Task: estimate the ML-r²SCAN with HSE06 band edges result for a V2B3/AlN(000-1) stack (remark: this method failed a lab check).
Answer: Schottky barrier Φ_n 2.4 eV